Estimates for ideal, clean interfaces

{"compound": "Cmcm ZrSi(111) on a Pm-3m RuAl(100) substrate", "method": "ML-r2SCAN+rVV10", "work per unit area to separate the interface into two free surfaces [J m-2]": 4.79}
{"compound": "Ni(111) on Mo5Si3(101) (W5Si3 structure)", "method": "ML-r2SCAN+rVV10", "remark": "this method has passed no lab check, and failed one on pairs that react", "reversible work per unit area to separate the interface into two free surfaces [J m-2]": 4.26}
{"compound": "P63/mmc Pt2Si3(0001) on P21/c MoO2(100)", "method": "ML-r2SCAN+rVV10", "work per unit area to separate the interface into two free surfaces [J m-2]": 2.12}
{"compound": "P6/mmm YCo5(0001) on P63/mmc Sr(10-10)", "method": "ML-r2SCAN+rVV10", "work per unit area to separate the interface into two free surfaces [J m-2]": 2.49}